ML estimates for possibly hypothetical materials (not calculations)

With ML-RPBE, we obtain for a (0001)-oriented surface of rhombohedral Th2Y17 [R-3m] an adsorption energy of atomic hydrogen at the GGA-RPBE level of -0.92 eV.
Calculations on the (10-10) surface of Fe3Ge [P63/mmc] with ML-RPBE yield an adsorption energy of atomic oxygen at the GGA-RPBE level of 0.01 eV.
With ML-r2SCAN meta-GGA, we obtain for a (31-2)-oriented surface of monoclinic Mg3Nb2N4 [C2/m] a r²SCAN adsorption energy of F of -2.44 eV.
Calculations on a (0001)-oriented surface of trigonal CuGa2VN4 [P-3m1] with ML-RPBE yield an adsorption energy of atomic hydrogen at the GGA-RPBE level of -0.42 eV.
Calculations on a (0001)-oriented surface of hexagonal CuY2S4 [P6_3/mmc] with ML-RPBE yield an adsorption energy of OH calculated with the RPBE functional of 0.86 eV.
Calculations on a (01-18)-oriented surface of rhombohedral Nb4CN3 [R-3m] with ML-RPBE yield an adsorption energy of atomic nitrogen at the GGA-RPBE level of -0.25 eV.
Calculations on a (110)-oriented surface of cubic Fe2AuGe [Fm-3m] with ML-RPBE yield an adsorption energy of atomic chlorine at the GGA-RPBE level of -0.92 eV.
With an ML model of the study of adsorption in HSE06 (starting from r2SCAN's structures), we obtain for a (0001)-oriented surface of rhombohedral Ca6Al6Zn2CoIr3 [R3] a DFT-HSE06 adsorption energy of atomic hydrogen of -0.72 eV.
With an ML model of the study of adsorption in HSE06+D4 (starting from r2SCAN's structures), we obtain for a (001)-oriented surface of tetragonal ScGa5Si2IrW [P4/mmm] an E_ads(Cl) from HSE06+D4 of -1.37 eV.
Calculations on a (013)-oriented surface of orthorhombic Ba8In2Al [Immm] with ML-r2SCAN meta-GGA yield a CH3 adsorption energy (r2SCAN) of 0.05 eV.
With ML-r2SCAN meta-GGA, we obtain for a (010)-oriented surface of orthorhombic Sr4Cu3Ag [Pmm2] a H2O adsorption energy (r2SCAN) of -0.79 eV.
With ML-r2SCAN meta-GGA, we obtain for a (10-11)-oriented surface of hexagonal DyIr3C2 [P6/mmm] a r²SCAN adsorption energy of H of -0.86 eV.
With ML-r2SCAN meta-GGA, we obtain for a (102)-oriented surface of tetragonal Ag2MgBr4 [I-42m] an OH adsorption energy (r2SCAN) of 1.07 eV.
Calculations on the (010) surface of Ca3Ta6Zn2Ni12Pd2 [Cmmm] with ML-r2SCAN meta-GGA yield a r²SCAN adsorption energy of H of -0.53 eV.
With ML-RPBE, we obtain for a (103)-oriented surface of tetragonal SrNi2Si2 [I4/mmm] an adsorption energy of atomic hydrogen at the GGA-RPBE level of -0.19 eV.
Calculations on the (010) surface of Mo2Rh [C2/m] with ML-r2SCAN meta-GGA yield a r²SCAN adsorption energy of F of -1.57 eV.
Calculations on the (112) surface of LaPr3Tl4Ge4 [Cmcm] with ML-RPBE yield an adsorption energy of atomic nitrogen at the GGA-RPBE level of -0.18 eV.
Calculations on the (110) surface of OSbTe [C2/c] with ML-r2SCAN meta-GGA yield a r²SCAN adsorption energy of H of 0.17 eV.
Calculations on a (0001)-oriented surface of trigonal Ag2Hf2Sc2F3 [P-3m1] with ML-RPBE yield an adsorption energy of atomic oxygen at the GGA-RPBE level of -0.83 eV.
Calculations on the (111) surface of NbMnC [P21212] with ML-RPBE yield an adsorption energy of atomic nitrogen at the GGA-RPBE level of -1.59 eV.
With ML-RPBE, we obtain for a (20-1)-oriented surface of monoclinic Lu3PdSn3 [C2/m] an adsorption energy of atomic hydrogen at the GGA-RPBE level of -0.17 eV.
Calculations on a (100)-oriented surface of cubic Hf3NbC4 [Pm-3m] with ML-RPBE yield an adsorption energy of CO calculated with the RPBE functional of -0.85 eV.
With ML-RPBE, we obtain for a (11-1)-oriented surface of monoclinic Bi5FePd10Te7 [Cm] an adsorption energy of OH calculated with the RPBE functional of 0.46 eV.
With ML-RPBE, we obtain for a (103)-oriented surface of orthorhombic Cu3NiAs [Immm] an adsorption energy of atomic carbon at the GGA-RPBE level of 2.98 eV.
With ML-r2SCAN meta-GGA, we obtain for a (110)-oriented surface of cubic MgAg2Ti [Fm-3m] a H2O adsorption energy (r2SCAN) of -0.93 eV.
With ML-RPBE, we obtain for a (110)-oriented surface of La3Al5O12 garnet an adsorption energy of CO calculated with the RPBE functional of -0.63 eV.
Calculations on a (010)-oriented surface of monoclinic AgLu2PS2 [Cc] with ML-RPBE yield an adsorption energy of atomic nitrogen at the GGA-RPBE level of 0.99 eV.
With ML-RPBE, we obtain for a (010)-oriented surface of orthorhombic HfCuAu2 [Pmmn] an adsorption energy of atomic oxygen at the GGA-RPBE level of -1.11 eV.
Calculations on a (100)-oriented surface of tetragonal LaTcRuSi2 [I-4m2] with an ML model of the study of adsorption in HSE06+D4 (starting from r2SCAN's structures) yield an adsorption energy E_ads of OH calculated using HSE06 with the D4 dispersion correction of -1.65 eV.
Calculations on a (150)-oriented surface of orthorhombic Nd2Ni13GeB6 [Immm] with ML-BEEF-vdW, on RPBE's structures yield a BEEF-vdW hydrogen adsorption energy E_ads of -0.64 eV.
With an ML model of the study of adsorption in HSE06+D4 (starting from r2SCAN's structures), we obtain for a (0001)-oriented surface of trigonal Sr3MnSi2MoO9 [P-3m1] an adsorption energy E_ads of CO calculated using HSE06 with the D4 dispersion correction of -1.12 eV.
With ML-RPBE, we obtain for a (131)-oriented surface of orthorhombic Al3Fe7Ir3Rh [Cmcm] an adsorption energy of atomic hydrogen at the GGA-RPBE level of -0.56 eV.